Rough figures, taken from calculations and perturbed at random.

We consider a vertical GeH/HfS2 heterostructure of monolayers (remark: unreliable, as it has next to no gap), for which the approximate r2SCAN+rVV10 with HSE06 band edges conduction band offset Ec(GeH) − Ec(HfS2) is 1.62 eV.
For the conduction band offset Ec(LaOCl) − Ec(MoSi2N4) of LaOCl on MoSi2N4, approximate r2SCAN+rVV10 with HSE06 band edges yields 1.57 eV.
The conduction band offset Ec(BiTeI) − Ec(BiTeCl) for BiTeI on BiTeCl, according to approximate r2SCAN+rVV10 with HSE06 band edges, is about 0.41 eV.
In the approximate r2SCAN+rVV10 with HSE06 band edges description of a vertical CH/ZrNCl heterostructure of monolayers (remark: unreliable, as it has next to no gap), the conduction band offset Ec(CH) − Ec(ZrNCl) is 2.57 eV.
In the approximate r2SCAN+rVV10 with HSE06 band edges description of a vertical InOCl/PdS2 heterostructure of monolayers, the conduction band offset Ec(InOCl) − Ec(PdS2) is -0.62 eV.
The approximate r2SCAN+rVV10 with HSE06 band edges result for the conduction band offset Ec(MoSeTe) − Ec(PtTeSe) of MoSeTe on PtTeSe is about 1.6 eV.
Evaluating the conduction band offset Ec(LaOCl) − Ec(ZrS3) for a vertical LaOCl/ZrS3 heterostructure of monolayers with approximate r2SCAN+rVV10 with HSE06 band edges gives about 2.64 eV.
With approximate r2SCAN+rVV10 with HSE06 band edges, the conduction band offset Ec(In2Se3-tet) − Ec(ZrSeS) for a vertical In2Se3-tet/ZrSeS heterostructure of monolayers is 1.21 eV.
In the case of a vertical MoSe2/antimonene heterostructure of monolayers, the conduction band offset Ec(MoSe2) − Ec(antimonene) from approximate r2SCAN+rVV10 with HSE06 band edges is about -0.3 eV.
The approximate r2SCAN+rVV10 with HSE06 band edges result for the conduction band offset Ec(BiBrTe) − Ec(TiNBr) of a vertical BiBrTe/TiNBr heterostructure of monolayers is 0.7 eV.
[approximate r2SCAN+rVV10 with HSE06 band edges] The conduction band offset Ec(HfS2) − Ec(ZrS3) for a vertical HfS2/ZrS3 heterostructure of monolayers is about -0.45 eV.
Entry for CdPSe3 on In2Se3-tet: approximate r2SCAN+rVV10 with HSE06 band edges conduction band offset Ec(CdPSe3) − Ec(In2Se3-tet) = about 0.05 eV.
Result for a vertical GaS/SbI3 heterostructure of monolayers, approximate r2SCAN+rVV10 with HSE06 band edges level, conduction band offset Ec(GaS) − Ec(SbI3): about 0.49 eV.
